Calculated results with some random noise added

At the approximate HSE06 hybrid DFT level, a zirconium dopant on a hafnium site neighboring a zirconium dopant on a hafnium site in monoclinic HfO2 shows a pairing energy for Zr_{Hf}^{×} + Zr_{Hf}^{×} → (Zr_{Hf}-Zr_{Hf})^{×} (positive means attraction) of -0.36 eV.

According to approximate HSE06 hybrid DFT, the oxygen vacancy neighboring a titanium dopant on a gallium site in beta-Ga2O3 has a pairing energy for EF = Ev + Eg/2 (positive means attraction) of -0.97 eV.

According to approximate HSE06 hybrid DFT, Ga on Cd's site next to interstitial H in zinc-blende CdTe [F-43m] has a pairing energy for Ga_{Cd}^{•} + H_{i}′ → (Ga_{Cd}-H_{i})^{×} (positive means attraction) of 1.18 eV.

According to approximate HSE06 hybrid DFT, a carbon dopant on an arsenic site neighboring a carbon dopant on an arsenic site in CuAu-type In0.5Ga0.5As (an ordered alloy) has a pairing energy for C_{As}′ + C_{As}′ → (C_{As}-C_{As})′′ (positive means attraction) of -0.51 eV.

At the approximate HSE06 hybrid DFT level, a carbon dopant on a nitrogen site neighboring an arsenic dopant on a nitrogen site in wurtzite GaN [P63mc] shows a pairing energy for As_{N}^{×} + C_{N}′ → (As_{N}-C_{N})′ (positive means attraction) of -0.15 eV.

According to approximate HSE06 hybrid DFT, the tungsten vacancy neighboring a phosphorus dopant on a selenium site in 2H-WSe2 (remark: P_Se–v_W can rearrange into a lower defect) has a pairing energy for P_{Se}′ + V_{W}′ → (P_{Se}-V_{W})′′ (positive means attraction) of 0.35 eV.

At the approximate HSE06 hybrid DFT level, Ge on Al's site next to interstitial H in alpha-Al2O3 [R-3c] shows a pairing energy for neutral pair from neutral constituents (positive means attraction) of 2.07 eV.

At the approximate HSE06 hybrid DFT level, N on O's site next to N on O's site in monoclinic ZrO2 [P21/c] shows a pairing energy for neutral pair from neutral constituents (positive means attraction) of 1.98 eV.

At the approximate HSE06 hybrid DFT level, interstitial H next to interstitial H in 3C-SiC [F-43m] shows a pairing energy for H_{i}^{•} + H_{i}^{•} → (H_{i}-H_{i})^{••} (positive means attraction) of -0.47 eV.

At the approximate HSE06 hybrid DFT level, a phosphorus dopant on a silicon site neighboring a carbon dopant on a nitrogen site in sinoite (Si2N2O) shows a pairing energy for C_{N}^{×} + P_{Si}^{•} → (C_{N}-P_{Si})^{•} (positive means attraction) of 0.14 eV.

At the approximate HSE06 hybrid DFT level, a zirconium dopant on a lanthanum site neighboring a germanium dopant on a lanthanum site in hexagonal La2O3 shows a pairing energy for Ge_{La}′′′ + Zr_{La}^{•} → (Ge_{La}-Zr_{La})′′ (positive means attraction) of 0.81 eV.

At the approximate HSE06 hybrid DFT level, Ca on Al's site next to Ga on Al's site in wurtzite AlN [P63mc] shows a pairing energy for Ca_{Al}^{×} + Ga_{Al}^{×} → (Ca_{Al}-Ga_{Al})^{×} (positive means attraction) of 0.11 eV.

At the approximate HSE06 hybrid DFT level, a magnesium dopant on a zinc site neighboring a hafnium dopant on an indium site in ZnGaInO4 [P2/m] (an ordered alloy) shows a pairing energy for Hf_{In}^{•} + Mg_{Zn}^{×} → (Hf_{In}-Mg_{Zn})^{•} (positive means attraction) of 0.07 eV.

According to approximate HSE06 hybrid DFT, a vacancy neighboring aluminum on a lattice site in α-Ge (remark: Al_Ge–v_Ge(-2) may not be converged) has a pairing energy for Al_{Ge}′ + V_{Ge}′ → (Al_{Ge}-V_{Ge})′′ (positive means attraction) of 0.82 eV.

At the approximate HSE06 hybrid DFT level, a sulfur dopant on a phosphorus site neighboring a phosphorus antisite on the indium site in ZB InP shows a pairing energy for neutral pair from neutral constituents (positive means attraction) of 0.66 eV.

According to approximate HSE06 hybrid DFT, a boron antisite on the nitrogen site neighboring a boron antisite on the nitrogen site in h-BN (remark: B_N(+1) may not be converged) has a pairing energy for B_{N}^{×} + B_{N}^{•} → (B_{N}-B_{N})^{•} (positive means attraction) of 3.4 eV.

At the approximate HSE06 hybrid DFT level, F on O's site next to Si on In's site in bixbyite In2O3 [Ia-3] shows a pairing energy for EF = Ev + Eg/2 (positive means attraction) of 0.13 eV.

At the approximate HSE06 hybrid DFT level, the zinc vacancy neighboring a gallium dopant on a zinc site in wurtzite ZnO [P63mc] shows a pairing energy for Ga_{Zn}^{•} + V_{Zn}^{×} → (Ga_{Zn}-V_{Zn})^{•} (positive means attraction) of 0.5 eV.

At the approximate HSE06 hybrid DFT level, Nb on Ti's site next to Y on Ti's site in anatase TiO2 [I41/amd] shows a pairing energy for Nb_{Ti}^{•} + Y_{Ti}^{×} → (Nb_{Ti}-Y_{Ti})^{•} (positive means attraction) of 0.09 eV.

According to approximate HSE06 hybrid DFT, B on Si's site next to a vacancy of Ge in zinc-blende SiGe [F-43m] (an ordered alloy) (remark: B_Si–v_Ge(0) can rearrange into a lower defect; B_Si(-1) can rearrange into a lower defect; v_Ge(0) can rearrange into a lower defect) has a pairing energy for B_{Si}′ + V_{Ge}^{×} + h⁺ → (B_{Si}-V_{Ge})^{×} (positive means attraction) of 0.26 eV.

At the approximate HSE06 hybrid DFT level, Si on N's site next to interstitial O in β-Si3N4 [P63/m] (remark: Si_N–O_i(+3) can rearrange into a lower defect; the host may rearrange around Si_N–O_i(+3); Si_N–O_i can rearrange into a lower defect) shows a pairing energy for Si_{N}^{••} + O_{i}^{•} → (Si_{N}-O_{i})^{•••} (positive means attraction) of 4.27 eV.

At the approximate HSE06 hybrid DFT level, a silicon dopant on a gallium site neighboring a magnesium dopant on a gallium site in ZB GaAs shows a pairing energy for Mg_{Ga}′ + Si_{Ga}^{•} → (Mg_{Ga}-Si_{Ga})^{×} (positive means attraction) of 0.56 eV.